Crystal & Theory & Remark & Reversible work per unit area to separate the interface into two free surfaces [J/m2] \\
\hline
film of potassium (110) on tin dioxide (100) & ML-r2SCAN+rVV10 & this method failed a lab check & 1.3 \\
film of ruthenium aluminide (110) on yttrium orthoaluminate (010) & ML-r2SCAN+rVV10 & this method failed a lab check & 2.2 \\